Machine-learning estimates for known or invented materials.

crystal & method & remark & estimated band gap energy by the Tauc method [eV] \\
\hline
amorphous La64Al30Hf6 oxide & ML-r2SCAN with HSE06's shift & a learned potential made the glass; this method failed a lab check & 5.37 \\
non-crystalline titanium lanthanum barium zirconium oxide (La/(Ti+La+Ba+Zr) = 0.22, Ba/(Ti+La+Ba+Zr) = 0.14, Zr/(Ti+La+Ba+Zr) = 0.12) & ML-r2SCAN with HSE06's shift & a learned potential made the glass; this method failed a lab check & 4.48 \\